Machine-learning estimates, not calculations

* Pb (100) on hexagonal CdS (10-10): estimated r2SCAN+rVV10 (remark: this method failed a lab check: work of separation) work of separation 0.54 J/m²
* HfTe₅ (010) on RhTe (10-11): estimated r2SCAN+rVV10 work of separation 0.87 J/m²
* LuPd (100) on InPO₄ (010): estimated r2SCAN+rVV10 (remark: this method failed a lab check: work of separation) work of separation 3.33 J/m²
* TiAlN₂ (001) [rock salt (100)] on SiSe₂ (010): estimated r2SCAN+rVV10 (remark: this method failed a lab check: work of separation) work of separation 0.73 J/m²
* TbZn (110) on Li₂CeP₂ (0001): estimated r2SCAN+rVV10 (remark: this method failed a lab check: work of separation) work of separation 1.28 J/m²
* ZrB₂ (0001) on Sr₂PdO₃ (001): estimated r2SCAN+rVV10 (remark: this method failed a lab check: work of separation) work of separation 2.88 J/m²
* TiGe₂ (111) on Al (100): estimated r2SCAN+rVV10 work of separation 1.67 J/m²
* PtGe (101) on Y₂Si₂O₇ (010): estimated r2SCAN+rVV10 (remark: this method failed a lab check: work of separation) work of separation 1.15 J/m²
* Al (110) on PdAs₂ (110): estimated r2SCAN+rVV10 work of separation 1.91 J/m²
* Fe₂O₃ (01-12) on TlF (100): estimated r2SCAN+rVV10 work of separation 0.48 J/m²
* SrTl (111) on MgTiO₃ (01-12): estimated r2SCAN+rVV10 (remark: this method failed a lab check: work of separation) work of separation 1.07 J/m²
* F-43m CdSe(110) on R-3c LaAlO3(11-20): estimated r2SCAN+rVV10 work of separation 0.8 J/m²
* Cd (0001) on hexagonal C (0001): estimated r2SCAN+rVV10 work of separation 0.37 J/m²
* R-3m NaYS2(10-14) on I4/mcm SrS2(100): estimated r2SCAN+rVV10 work of separation 0.65 J/m²
* Nb₂GaC (0001) on Rb₂Te (111): estimated r2SCAN+rVV10 (remark: this method failed a lab check: work of separation) work of separation 1.15 J/m²
* W (110) on ruthenium diboride-type RuB₂ (110): estimated r2SCAN+rVV10 (remark: this method has passed no lab check, and failed one on pairs that react) work of separation 5.23 J/m²